Estimated by a model fitted to DFT

[ML-predicted r²SCAN+rVV10] Pm-3m NbRh3 (100) grown on P6_3/mmc VP (10-10): work of separation per unit area = 4.14 J/m²
[ML-predicted r²SCAN+rVV10] Os(0001) on Ca-ended CaSnO3(010) (orthorhombic perovskite structure) (remark: this method failed a lab check: a work of adhesion's change between two substrates): interface separation energy = 1.03 J/m²